Machine-learning estimates for known or invented materials.

We ran ML-DFT (r2SCAN) on Rh3Si [I-4] and found that its intraband plasma frequency is 2.23 eV.
We ran ML-r2SCAN and HSE06 on PuCl<sub>3</sub> [P6<sub>3</sub>/mmc, #194] and found that its high-frequency dielectric constant ε<sub>∞</sub> is 3.69.
When Cs<sub>2</sub>AuBiO<sub>4</sub> [C2/m, #12] is calculated with ML-DFT (r2SCAN), the formation energy per atom is -1.14 eV per atom.
When 74SiO<sub>2</sub>·16MgO·10TiO<sub>2</sub> glass is calculated with ML-DFT (r2SCAN) (remark: a learned potential made the glass), the formation energy is -2.93 eV per atom.
When Sm<sub>3</sub>TlSb<sub>4</sub>S<sub>11</sub> [P-1, #2] (at a temperature of 300 K) is calculated with ML-DFT (r2SCAN), the κ<sub>lat</sub> without phonon-isotope scattering is 0.67 W/m-K.
When Al<sub>2</sub>Ba<sub>2</sub>O<sub>5</sub> on InAs is calculated with ML-r2SCAN with hybrid band edges (remark: a learned potential made the glass; this method failed a lab check), the conduction band offset (insulator relative to the semiconductor) is 3.26 eV.
When monoclinic Ni<sub>3</sub>Sn<sub>4</sub>(001) deposited on tetragonal Ta<sub>5</sub>Si<sub>3</sub>(101), fit 2 is calculated with ML-r2SCAN+rVV10 (remark: this method failed a lab check), the W<sub>sep</sub> is 3.17 J/m^2.
When Cu<sub>3</sub>Ni<sub>2</sub>RhO<sub>6</sub> [C2/m, #12] is calculated with ML-hybrid DFT (HSE06), the predicted E<sub>gap</sub> is 0.06 eV.
When ScTi<sub>2</sub>GaC [P4/mmm, #123] is calculated with ML-DFT (r2SCAN), the shear elastic modulus is 106 GPa.
We ran ML-r2SCAN+rVV10 with HSE06 band edges on a V(110)/diamond-structured C(110) stack and found that its barrier height Φ<sub>Bn</sub> is 4.02 eV.
We ran ML-r2SCAN+rVV10 on a Ti(0001)/SrO(001) stack (remark: this method failed a lab check) and found that its W<sub>sep</sub> is 1.41 J/m^2.
We ran ML-DFT (r2SCAN) on Al2Cu2P3 [C2/m] and found that its shear elastic modulus is 43.5 GPa.
When neodymium aluminum borate [C2/c, No. 15] is calculated with ML-hybrid DFT (HSE06), the high-frequency dielectric constant ε<sub>∞</sub> is 3.07.
When the interface of Ba<sub>0.5</sub>Ca<sub>0.5</sub>TiO<sub>3</sub> with BiAlO<sub>3</sub>, pseudomorphic on La<sub>0.5</sub>Bi<sub>0.5</sub>Al<sub>0.75</sub>Sc<sub>0.25</sub>O<sub>3</sub>(001) is calculated with an ML model of a dielectric-dependent hybrid + SOC (remark: this method failed a lab check), the CBO (second layer − the first layer) is 0.09 eV.
When the H interstitial (H<sub>i</sub>) in Be<sub>2</sub>AuAlTe<sub>4</sub> [I-42m, #121] is calculated with an ML model of the study of a defect (r2SCAN, against HSE06's band edges) (remark: further charges may be stable), the energy of formation of the defect with the Fermi energy at the gap centre, in the growth limit that favours it is 1.46 eV.
When I4/mmm Pt2Si(100) on P-3m1 PtS2(0001), fit 2 is calculated with ML-r2SCAN+rVV10 with HSE06 band edges (remark: this method failed a lab check), the barrier height Φ<sub>Bn</sub> is 0.51 eV.
We ran an ML model of the study of a defect (r2SCAN, against HSE06's band edges) on the H interstitial (H<sub>i</sub>) in FeGaO<sub>3</sub> [P2<sub>1</sub>/m, #11] (remark: further charges may be stable) and found that its energy of formation of the defect with the Fermi energy at the gap centre, in the growth limit that favours it is 0.39 eV.
We ran ML-r2SCAN+rVV10 on PaSBr2 [P21/m] and found that its electron effective mass is 14.8 mₑ.
When HfMoCl<sub>8</sub> [P2, #3] is calculated with ML-r2SCAN+U+rVV10, the hole effective mass is 7.9 mₑ.
When Bi<sub>2</sub>(MoO<sub>4</sub>)<sub>3</sub> [C2/c, #15] is calculated with ML-hybrid DFT (HSE06) (remark: without LO-TO splitting), the highest-frequency Γ mode without LO–TO splitting is 958 cm^-1.
We ran ML-DFT (r2SCAN) on Pt solute in W at 900 K and found that its grain boundary segregation free energy is -1.70 eV.
We ran ML-r2SCAN+rVV10 on C<sub>44</sub>H<sub>30</sub>N<sub>4</sub> [P-1, #2] and found that its hole effective mass is 4.8 mₑ.
When the (001) Mn<sub>4</sub>Ti<sub>3</sub>Ga<sub>2</sub> surface [P-1, #2] is calculated with ML-DFT (r2SCAN), the γ<sub>surf</sub> is 1.81 J/m^2.
When Cd<sub>5</sub>Te<sub>4</sub>S [P3m1, #156] is calculated with ML-r2SCAN+rVV10, the isotope-pure κ<sub>ph</sub> at T = 300 K, averaged over directions (BTE, r2SCAN) is 2.61 W/m-K.